Surrogate-model predictions

formula; space group; system; theory; result
zinc-blende BAs; -; complex of the Ag_B substitutional defect and an extra F atom between lattice sites at nearest-neighbour separation; estimated HSE06; binding energy of the complex formed via Ag_B(0) + F_i(-1) → Ag_B–F_i(-1) 0.88 eV
hexagonal La2O3; -; complex of the V_O defect and C on the La sublattice at nearest-neighbour separation; ML-HSE06; binding energy of the pair in charge state -6 1 eV
diamond-cubic Ge; Fd-3m; substitutional Si on the Ge sublattice beside Au on the Ge site; ML-HSE06; binding energy (positive if they attract) (between neutral defects) -0.03 eV
α-Al2O3; -; Li_i interstitial beside a C_Al substitution; estimated HSE06; neutral binding energy 4.67 eV
wurtzite ZnO; P63mc; Na occupying one Zn site with substitutional Ta on the Zn site as its nearest neighbour; surrogate HSE06; complex binding energy, Na_Zn(-1) + Ta_Zn(+2) → Na_Zn–Ta_Zn(+1) 1.06 eV
bixbyite In2O3; -; phosphorus replacing an oxygen atom beside cadmium in place of one indium atom; ML-HSE06; energy gain upon Cd_In(-1) + P_O(+1) → Cd_In–P_O(0) 0.98 eV
molybdenite (MoS2); P63/mmc; nearest-neighbor pair of interstitial chlorine and substitutional niobium on the molybdenum sublattice; ML-HSE06; binding energy evaluated at the valence band's top 0.78 eV
Hf0.5Zr0.5O2 in hafnia's polar orthorhombic form, with Hf and Zr in alternate (001) planes; -; W on the Zr sublattice in the first coordination shell of an extra Co atom between lattice sites; ML-estimated HSE06; binding energy (attraction positive) for W_Zr(-2) + Co_i(-1) → W_Zr–Co_i(-3) 0.99 eV